Machine-learning estimates, not calculations

Q: What does ML-predicted DFT-HSE06 give for Cd migration by the interstitial mechanism in ZrO2 (P21/c) (monoclinic, charge +2)?
A: The migration barrier is 2.11 eV.

Q: What does estimated DFT-r2SCAN give for Ru migration by the interstitial mechanism in InP (F-43m) (zinc-blende, charge +1)?
A: The migration barrier is 0.84 eV.

Task: estimate the estimated DFT-r2SCAN result for diffusion of Cd-site Y via Cd vacancies in CdTe (cadmium(II) telluride) (singly negative).
Answer: migration barrier 1.27 eV

Q: What does ML-estimated DFT-HSE06 give for diffusion of Ga-site Si via Ga vacancies in GaP (gallium(III) phosphide) (doubly negative)?
A: The migration barrier is 2.6 eV.

Q: What does estimated DFT-HSE06 give for diffusion of Ge-site Hf via Ge vacancies in Ge (germanium) (net charge 0)?
A: The migration barrier is 1.73 eV.

Task: estimate the ML-predicted DFT-r2SCAN result for Ta migration by the vacancy mechanism in SiC (P63mc) (4H, on Si's site, paired with a vacancy of Si, charge 0).
Answer: migration barrier 4.77 eV

Task: estimate the estimated DFT-r2SCAN result for interstitial Co diffusion in GaN (gallium(III) nitride) (net charge 0).
Answer: migration barrier 0.74 eV

Task: estimate the ML-predicted DFT-HSE06 result for interstitial Ni diffusion in Al2O3 (aluminium oxide) (R-3c, no. 167) (corundum, singly positive).
Answer: migration barrier 2.03 eV